Properties predicted by machine learning for known or invented materials

Calculations on Ta(110) (Im-3m) on a RbTmO2(0001) (R-3m) substrate with ML-r2SCAN+rVV10 with HSE06 band edges (remark: this method failed a lab check; 4f levels left out) yield an electron barrier of 4.43 eV.

With ML-r2SCAN+rVV10 with HSE06 band edges, we obtain for Mo2N(101) (I41/amd) on a HfO2(111) (P21/c) substrate (remark: this method failed a lab check) an electron barrier of 1.46 eV.

With ML-r2SCAN+rVV10 with HSE06 band edges, we obtain for I41md NbP(101) on F-43m CuI(110) (remark: this method failed a lab check) an electron barrier of 1.44 eV.

With ML-r2SCAN+rVV10 with HSE06 band edges, we obtain for Fm-3m Al(100) on Pbcn AlTaO4(010) (remark: this method failed a lab check) an electron barrier of 0.48 eV.

Calculations on Pd2B(110) (Pnnm) on an AlN(10-10) (P63mc) substrate with ML-r2SCAN+rVV10 with HSE06 band edges (remark: this method failed a lab check) yield an electron barrier of 3.19 eV.

With ML-r2SCAN+rVV10 with HSE06 band edges, we obtain for ScAs(100) (Fm-3m) on a Li2Se(111) (Fm-3m) substrate (remark: this method failed a lab check) an electron barrier of 2.18 eV.

With ML-r2SCAN+rVV10 with HSE06 band edges, we obtain for HfN(100) (Fm-3m) on a Si(111) (Fd-3m) substrate (remark: this method failed a lab check) an electron barrier of 0.77 eV.

Calculations on P42/mnm MoO2(100) on Pna21 ZnSiN2(010) with ML-r2SCAN+rVV10 with HSE06 band edges (remark: this method failed a lab check) yield an electron barrier of 2.67 eV.

With ML-r2SCAN+rVV10 with HSE06 band edges, we obtain for Pm-3n Nb3Pt(100) on Fm-3m BeF2(110), fit 3 (remark: this method failed a lab check) an electron barrier of 3.35 eV.

Calculations on Nb(110) (Im-3m) on an InGaO3(0001) (P63/mmc) substrate with ML-r2SCAN+rVV10 with HSE06 band edges (remark: this method failed a lab check) yield an electron barrier of -0.32 eV.

Calculations on I4/mmm VNi3(001) on Fm-3m Ar(100) with ML-r2SCAN+rVV10 with HSE06 band edges (remark: this method failed a lab check) yield an electron barrier of 3.39 eV.

With ML-r2SCAN+rVV10 with HSE06 band edges, we obtain for P21/m MoTe2(001) on R-3m Ba3V2O8(01-12) (remark: this method failed a lab check) an electron barrier of 2.89 eV.